Machine-learning estimates, not calculations

hafnon (HfSiO4), substitutional La impurity at the Hf site next to a Be interstitial by ML-estimated HSE06 => complex binding energy (> 0 is attractive) for (La_Hf–Be_i)^+1 formed from La_Hf^-1 + Be_i^+2 1.04 eV
w-AlN, substitutional Cd impurity at the Al site next to a substitutional Ti impurity at the Al site by surrogate HSE06 (remark: shallow levels aren't counted) => acceptor ionization energy (0/-1) 4.11 eV
bixbyite In2O3 in Ia-3, interstitial Co next to interstitial F by estimated HSE06 => complex binding energy (> 0 is attractive) for (Co_i–F_i)^0 formed from Co_i^+1 + F_i^-1 0.64 eV
CuAu-I ordered InGaAs2 in P-4m2, Cd on Ga's site next to Ge on Ga's site, an ordered alloy by estimated HSE06 => complex binding energy (> 0 is attractive) for neutral defects 0.9 eV
zinc-blende CdTe in F-43m, cubic, substitutional I impurity at the Te site next to a substitutional I impurity at the Te site by ML-predicted HSE06 => complex binding energy (> 0 is attractive) for (I_Te–I_Te)^+2 formed from I_Te^+1 + I_Te^+1 -0.21 eV
ZnO in P63mc, Se migration by the vacancy mechanism, wurtzite, on O's site, paired with a vacancy of O, charge 0 by ML-estimated r2SCAN => migration barrier 2.67 eV
zinc-blende GaSb in F-43m, Be on Ga's site next to interstitial Cr by estimated HSE06 => complex binding energy (> 0 is attractive) for Fermi level in the middle of the gap 0.43 eV
wurtzite BeO in P63mc, hexagonal, vanadium interstitial migration, q=0 by ML-estimated r2SCAN => migration barrier 1.39 eV
Y2O3 in Ia-3, N migration by the interstitial mechanism, bixbyite, charge +3 by estimated HSE06 => migration barrier 1.06 eV
ordered Hf0.5Zr0.5O2 in Pc, monoclinic, substitutional La impurity at the Hf site next to a substitutional Lu impurity at the Zr site, long-range-ordered alloy by ML-predicted HSE06 => complex binding energy (> 0 is attractive) for (La_Hf–Lu_Zr)^+2 formed from La_Hf^+1 + Lu_Zr^+1 0.81 eV
InGaZnO4 in P2/m, monoclinic, substitutional Na impurity at the Ga site next to a substitutional Ti impurity at the In site, long-range-ordered alloy by estimated HSE06 (remark: shallow levels aren't counted) => ε(+1/0) − Ev 0.47 eV
diamond cubic Si in Fd-3m, Pd on Si's site next to S on Si's site by ML-predicted HSE06 => complex binding energy (> 0 is attractive) for Fermi level in the middle of the gap 1.54 eV
zinc-blende GaAs, Cl interstitial next to a Fe interstitial by ML-HSE06 (remark: shallow levels aren't counted) => acceptor ionization energy (0/-1) 1.07 eV
polar orthorhombic HfO2 in Pca21, orthorhombic, substitutional Si impurity at the Hf site next to a C interstitial by ML-HSE06 (remark: shallow levels aren't counted) => ε(0/-2) − Ev 3.91 eV
2H-MoS2 in P63/mmc, Nb on Mo's site next to Ni on Mo's site by ML-estimated HSE06 => complex binding energy (> 0 is attractive) for Fermi level at the conduction band minimum -0.85 eV
beta-Ga2O3, substitutional Sb impurity at the Ga site next to a K interstitial by ML-predicted HSE06 => complex binding energy (> 0 is attractive) for (Sb_Ga–K_i)^+1 formed from Sb_Ga^0 + K_i^+1 0.16 eV
θ-Al2O3, substitutional Ga impurity at the Al site next to a substitutional Sn impurity at the Al site by ML-HSE06 => complex binding energy (> 0 is attractive) for (Ga_Al–Sn_Al)^-1 formed from Ga_Al^0 + Sn_Al^-1 0.08 eV
4H-SiC, substitutional Mg impurity at the C site next to a substitutional N impurity at the Si site by estimated HSE06 (remark: shallow levels aren't counted) => acceptor ionization energy (0/-1) 1.51 eV
Si2N2O in Cmc21, orthorhombic, Na interstitial next to a native O interstitial by ML-HSE06 => complex binding energy (> 0 is attractive) for (Na_i–O_i)^0 formed from Na_i^+1 + O_i^-1 1.48 eV
zinc-blende InP in F-43m, cubic, Te interstitial migration, q=0 by ML-r2SCAN => migration barrier 0.88 eV
Si3N4 in P63/m, Se migration by the interstitial mechanism, β-phase, charge 0 by ML-predicted r2SCAN => migration barrier 0.3 eV
monoclinic ZrO2 in P21/c, monoclinic, Cr interstitial migration, q=0 by surrogate r2SCAN => migration barrier 2.48 eV
rock-salt ZrN in Fm-3m, cubic, diffusion of N-site Al via N vacancies by ML-estimated r2SCAN => migration barrier 4.04 eV
hexagonal GaN, substitutional B impurity at the Ga site next to a Fe interstitial by estimated HSE06 (remark: shallow levels aren't counted) => ε(+3/+2) − Ev 0.2 eV
cubic GaP, substitutional Re impurity at the Ga site next to a Ga vacancy defect by ML-predicted HSE06 (remark: shallow levels aren't counted) => ε(-2/-3) − Ev 1.82 eV
tetragonal rutile SnO2, substitutional Ge impurity at the Sn site next to a substitutional Ta impurity at the Sn site by surrogate HSE06 (remark: shallow levels aren't counted) => ε(+2/+1) − Ev 0.05 eV
hexagonal La2O3, substitutional Sn impurity at the La site next to a substitutional Ta impurity at the La site by ML-estimated HSE06 => complex binding energy (> 0 is attractive) for (Sn_La–Ta_La)^-1 formed from Sn_La^-1 + Ta_La^0 0.51 eV
zinc-blende ZnTe in F-43m, cubic, Pt interstitial migration, q=+1 by ML-r2SCAN => migration barrier 0.5 eV
rock-salt TaC in Fm-3m, cubic, diffusion of C-site Pd via C vacancies by surrogate r2SCAN => migration barrier 4.09 eV
diamond-cubic Ge in Fd-3m, cubic, Cr interstitial migration, q=+2 by surrogate HSE06 => migration barrier 0.63 eV
tetragonal SnO, substitutional Ag impurity at the Sn site next to a substitutional Ga impurity at the Sn site by ML-HSE06 (remark: shallow levels aren't counted) => ε(-1/-2) − Ev 0.49 eV
fluorite-type CaF2 in Fm-3m, cubic, Ta interstitial migration, q=+5 by estimated r2SCAN => migration barrier 3.34 eV